Predictions of a model fitted to DFT (not calculations):

crystal; symmetry; system; method; remark; result
Sr4ZnCr4Se11; Pm; (111) surface; an ML model of the study of adsorption in HSE06 (starting from r2SCAN's structures); -; adsorption energy of H by HSE06 -0.2 eV
ZnCO3(10-14) grown on NbO2(101); -; -; ML-r2SCAN+rVV10; this method failed a lab check; work of separation 1.0 J/m²
Na2Ag3Cl8; C2/m, #12; -; ML-rev-vdW-DF2; -; energy of formation -0.9 eV per atom
Ca3Bi2Sb4Au3; I4/mmm; -; ML-r2SCAN+rVV10; -; predicted band gap 0.0 eV